crystal  space group  theory  K0 [GPa]
Al2Ir4Ti3  I4/mmm  ML-r2SCAN  225
AgAlS4Sn  Imma  ML-r2SCAN+rVV10  82
Bi2MgNi2S8Zn2  P-1  ML-r2SCAN+rVV10  56
Cu2Hg7Li14Mg8Pd3  F-43m  ML-r2SCAN  48.1